Output of a DFT surrogate for known or invented materials (not calculations)

At the ML-r²SCAN level, RbTlIrF6 in P312 shows a hole mass (in the ab plane) of 15.9 m_e.

At the ML-r²SCAN level, Pu₂NiLi₂O₇ in I4/mmm shows a hole mass (in the ab plane) of 3.7 m_e.

According to ML-r2SCAN+U, ZnNiF4 in I41md has a hole mass (in the ab plane) of 3.9 m_e.

According to ML-r²SCAN, ZnNiOSe in P3m1 has a hole mass (in the ab plane) of 0.78 m_e.

At the ML-r2SCAN+rVV10 level, Ba2Li2TlBi2Cl7 in I4 shows a hole mass (in the ab plane) of 0.96 m_e.

According to ML-r²SCAN, MgTlRbF₄ in I4mm has a hole mass (in the ab plane) of 1.14 m_e.

According to ML-r2SCAN+rVV10, HoY₃Se₆ in R3̄ has a hole mass (in the ab plane) of 1.11 m_e.

According to ML-r²SCAN, BeSeS₄ in I4̄ has a hole mass (in the ab plane) of 1.11 m_e.

According to ML-r2SCAN+rVV10, BaK₄P₂ in R3̄m has a hole mass (in the ab plane) of 3.3 m_e.

According to ML-r2SCAN+rVV10, Cs2Rb2CdSb2 in R-3m has a hole mass (in the ab plane) of 1.70 m_e.

At the ML-r2SCAN+rVV10 level, CsTlPb2Cl6 in R3 shows a hole mass (in the ab plane) of 0.62 m_e.

At the ML-r2SCAN+rVV10 level, InFr₂CsBr₆ in R3 shows a hole mass (in the ab plane) of 8.6 m_e.